Estimates, from a fitted model

For each compound: ML-estimated room-temperature thermal conductivity [W/(m K)]; ML-estimated melting point T_m [K]; ML-estimated Young's modulus [GPa]; ML-estimated highest optical phonon frequency [cm-1]; ML-estimated atomic volume [Å³]
AsCSe: 4.3, 472, 17.5, 1307, 24.8
Si₃N₂.₉₆₈C₀.₇₄₂O₀.₂₂: 31, 2244, 309, 1060, 11.17
Li₃YbS₃O₁₂: 2.8, 1035, 70, 1278, 12.31
Li₃AgTe₂: 1.3, 1088, 41.1, 323, 22.9
Tm₂Mo₂O₇: 3.5, 1982, 206, 730, 12.06
Cs₆ZnBr₈: 0.46, 818, 16.0, 151, 41.2
TbTl₃P₆Ir₃: 3.8, 1418, 117, 456, 19.39
Ge₀.₈Sn₀.₂ (Fd-3m, cubic): 9, 840, 97, 281, 24.7